Formula; Method; Remark; n-type Schottky barrier [eV]
monolayer SnS on In(101); ML-r2SCAN+rVV10 with HSE06 band edges; this method failed a lab check; 0.8
ML GeSe/CoSi2(110) interface; ML-r2SCAN+rVV10 with HSE06 band edges; this method failed a lab check; 1.1